Estimates, from a fitted model

# ML-estimated band gap E_g [electronvolts]; ML-estimated melting point [kelvin]; ML-estimated energy of formation [eV/at.]; ML-estimated bulk modulus [GPa]
Eu2.7Sr0.3In2As4 is 0.35, 1473, -1.0, 50
Rb2BaNb0.15Zr1.85Se11 is 1.56, 1107, -1.2, 22
K4SmCl7 is 6.28, 963, -2.4, 17
K3MoN3 is 2.03, 1005, -0.48, 37
CoZn1.98Cu0.02O3 is 2.99, 1802, -1.6, 150
Co0.95Ni0.05Cu2O3 is 1.39, 1383, -0.9, 110
Bi0.75Sb0.25I is 0.44, 620, -0.33, 17
Cu3P0.97Ge0.03Se4 is 1.39, 1000, -0.21, 75